# Machine-learning estimates for materials that may not exist

According to ML-r²SCAN and HSE06, Hf8Zr12O37S (P1) has a static permittivity of 22.
At the ML model of a dielectric-dependent hybrid+SOC level, the LaAl$_{0.5}$Y$_{0.5}$O$_3$/SrSnO$_3$ heterojunction, coherently strained to (001)-oriented PrScO$_3$ (remark: this method failed a lab check) shows a hole barrier from the first layer into the second of 0.6 eV.
According to ML-r²SCAN, quasi-harmonic to first order, MgIrF$_6$ (R-3) has a mean linear thermal expansion at 300 K by r2SCAN of 20 10⁻⁶/K.
At the ML-r2SCAN level, SeCuAl$_2$ (Cmcm) shows a phonon-limited resistivity at 300 K of 21 μΩ cm.
According to ML-r2SCAN, ilmenite-type KSbO$_3$ has an energy of formation of -1.8 eV/atom.
According to ML-r2SCAN, Nd6Mg2VIn5S20 (P2) has an energy of formation of -1.6 eV/atom.
According to ML-HSE06, the (20-21) surface of Ca2H3I (P-3m1) (from the bulk band edges) has an ionization energy of 4.2 eV.
At the ML-r2SCAN level, the YGa$_6$/4H-SiC(0001) metal-semiconductor junction shows an interface energy of 1.5 J/m².